Calculated results with some random noise added

When the silicon–hydrogen complex (Si_{In}–H_{i}) in c-In2O3 is calculated with approximate DFT-HSE06, the association energy for Fermi level at the conduction band minimum (positive = bound) is -0.12 eV.
We ran approximate DFT-HSE06 on the carbon–vacancy complex (C_{As}–V_{As}) in AlAs (aluminum arsenide) and found that its association energy for neutral pair from neutral constituents (positive = bound) is 2.48 eV.
When the sulfur–scandium complex (S_{N}–Sc_{Ga}) in GaN (gallium nitride) is calculated with approximate DFT-HSE06, the association energy for neutral pair from neutral constituents (positive = bound) is 0.07 eV.
When the carbon–phosphorus complex (C_{Si}–P_{Si}) in 3C-SiC is calculated with approximate DFT-HSE06, the association energy for Fermi level at the valence band maximum (positive = bound) is -0.07 eV.
When the vacancy–lithium complex (V_{Si}–Li_{i}) in quartz (SiO2) (P3_221) is calculated with approximate DFT-HSE06 (remark: the host may rearrange around v_Si–Li_i(+1)), the association energy for Fermi level at the valence band maximum (positive = bound) is -0.24 eV.
We ran approximate DFT-r2SCAN on vacancy-assisted diffusion of substitutional arsenic on tellurium sites in ZnTe (zinc telluride) (singly negative) and found that its 3D migration barrier is 2.55 eV.
When Si on Hf's site next to Ti on Hf's site in monoclinic HfO2 (P21/c) is calculated with approximate DFT-HSE06 (remark: some electrons of Si_Hf–Ti_Hf(-3) may be the host's own; some electrons of Si_Hf(-2) may be the host's own), the association energy for (Si_{Hf}–Ti_{Hf})^{-3} from Si_{Hf}^{-2} + Ti_{Hf}^{-1} (positive = bound) is -0.15 eV.
We ran approximate DFT-HSE06 on As on C's site next to O on C's site in C (Fd-3m) (remark: As_C–O_C(0) has rearranged away from the named sites) and found that its association energy for neutral pair from neutral constituents (positive = bound) is 4.68 eV.
When As on B's site next to Be on B's site in cubic BAs (F-43m) is calculated with approximate DFT-HSE06, the association energy for Fermi level at the conduction band minimum (positive = bound) is 0.2 eV.
When the hafnium–hydrogen complex (Hf_{Al}–H_{i}) in AlN (aluminum nitride) is calculated with approximate DFT-HSE06, the association energy for (Hf_{Al}–H_{i})^{0} from Hf_{Al}^{+1} + H_{i}^{-1} (positive = bound) is 1.03 eV.
We ran approximate DFT-HSE06 on the silicon–yttrium complex (Si_{Hf}–Y_{Hf}) in hafnon (HfSiO4) and found that its E(0/-1) - E_VBM is 1.21 eV.
When the boron–boron complex (B_{Si}–B_{Si}) in β-Si3N4 is calculated with approximate DFT-HSE06 (remark: the host may rearrange around B_Si–B_Si(0)), the E(0/-1) - E_VBM is 1.41 eV.
When the gold–indium complex (Au_{Si}–In_{Si}) in Si is calculated with approximate DFT-HSE06, the association energy for neutral pair from neutral constituents (positive = bound) is 0.68 eV.
When the chlorine–vacancy complex (Cl_{Se}–V_{Se}) in ZnSe (zinc selenide) is calculated with approximate DFT-HSE06 (remark: the host may rearrange around Cl_Se–v_Se(+1); the host may rearrange around Cl_Se–v_Se(-1)), the E_CBM - E(+1/-1) is 0.21 eV.
When P on Ge's site next to P on Si's site in zinc-blende SiGe (F-43m) (an ordered alloy) is calculated with approximate DFT-HSE06 (remark: P_Ge–P_Si can rearrange into a lower defect; P_Si(+1) can rearrange into a lower defect), the association energy for Fermi level in the middle of the gap (positive = bound) is -0.34 eV.
When an arsenic–gallium divacancy (V_{As}–V_{Ga}) in GaAs (gallium arsenide) is calculated with approximate DFT-HSE06 (remark: v_As can rearrange into a lower defect; v_Ga can rearrange into a lower defect), the association energy for (V_{As}–V_{Ga})^{+1} from V_{As}^{+1} + V_{Ga}^{0} (positive = bound) is 2.2 eV.
We ran approximate DFT-HSE06 on chlorine interstitial migration in rhombohedral Al2O3 (aluminum oxide) (R-3c) (corundum, singly positive) and found that its 3D migration barrier is 1.66 eV.
When the carbon–zinc complex (C_{O}–Zn_{Ga}) in monoclinic Ga2O3 is calculated with approximate DFT-HSE06, the association energy for (C_{O}–Zn_{Ga})^{0} from C_{O}^{+1} + Zn_{Ga}^{-1} (positive = bound) is 0.51 eV.
We ran approximate DFT-HSE06 on the vacancy–hydrogen complex (V_{O}–H_{i}) in monoclinic ordered Hf0.5Zr0.5O2 (Pc) (ordered alloy structure) and found that its association energy for (V_{O}–H_{i})^{+3} from V_{O}^{+2} + H_{i}^{+1} (positive = bound) is -0.36 eV.
We ran approximate DFT-r2SCAN on vacancy-assisted diffusion of substitutional titanium on indium sites in InP (indium phosphide) (doubly negative) and found that its 3D migration barrier is 1.46 eV.
We ran approximate DFT-HSE06 on the gallium–fluorine complex (Ga_{Zr}–F_{i}) in monoclinic ZrO2 (P2_1/c) (remark: the host may rearrange around F_i(0); F_i can rearrange into a lower defect) and found that its association energy for (Ga_{Zr}–F_{i})^{0} from Ga_{Zr}^{0} + F_{i}^{0} (positive = bound) is 2.04 eV.
We ran approximate DFT-HSE06 on the aluminum–silicon complex (Al_{Y}–Si_{Y}) in cubic Y2O3 (remark: the host may rearrange around Al_Y–Si_Y(+3)) and found that its E(+3/+2) - E_VBM is 0.73 eV.
When the copper–sodium complex (Cu_{Zn}–Na_{Zn}) in ZnO (zinc oxide) is calculated with approximate DFT-HSE06 (remark: a level of Na_Zn may be missing), the association energy for Fermi level in the middle of the gap (positive = bound) is 0.02 eV.
When P migration by the interstitial mechanism in YF3 (Pnma) (orthorhombic, charge -1) is calculated with approximate DFT-r2SCAN, the [0 1 0] migration barrier is 1.26 eV.